# Estimates from a network trained on simulations (not simulated directly)

We ran ML-HSE06+SOC on the In0.1875Ga0.8125N–In0.125Ga0.875N heterointerface (substrate: Al0.375Ga0.625N(10−10)) (remark: this method failed a lab check) and found that its conduction band discontinuity ΔE_c (positive if higher in In0.125Ga0.875N) is 0.17 eV.

We ran ML-HSE06+SOC on In0.5625Al0.4375As0.375Sb0.625/AlP0.3125Sb0.6875 on InP(001) (remark: this method failed a lab check) and found that its conduction band discontinuity ΔE_c (positive if higher in AlP0.3125Sb0.6875) is 0.04 eV.

We ran ML-HSE06+SOC on the InSb–Zn0.25Mg0.75Se0.75Te0.25 heterointerface (substrate: Zn0.25Cd0.75Se(001)) (remark: this method failed a lab check) and found that its conduction band discontinuity ΔE_c (positive if higher in Zn0.25Mg0.75Se0.75Te0.25) is 0.47 eV.

When In0.625Al0.375As/In0.375Ga0.625As0.8125Sb0.1875 on InP(001) is calculated with ML-HSE06+SOC (remark: this method failed a lab check), the conduction band discontinuity ΔE_c (positive if higher in In0.375Ga0.625As0.8125Sb0.1875) is -0.28 eV.